Surrogate-model predictions for known or invented materials (not calculations)

[ML-r2SCAN+rVV10] K2TeP2Pd3S10 (space group P-1): average electron effective mass = 1.46 mₑ
[ML-r²SCAN] Ni3CoNp2RbK3S8 (space group P-1): average electron effective mass = 6.1 mₑ
[ML-r²SCAN] GaSmO3 (space group Pcca): average electron effective mass = 0.42 mₑ
[ML-r²SCAN] NiAgPS2 (space group P21/c): average electron effective mass = 1.13 mₑ
[ML-r2SCAN+rVV10] BiLiK2Br6 (space group P1): average electron effective mass = 1.38 mₑ
[ML-r2SCAN+rVV10] Y2CsAsTe2 (space group P-3m1): average electron effective mass = 0.39 mₑ
[ML-r²SCAN] TlIF4 (space group I4/mcm): average electron effective mass = 0.87 mₑ
[ML-r2SCAN+rVV10] Cs2CeI4Cl2 (space group C2/m): average electron effective mass = 38 mₑ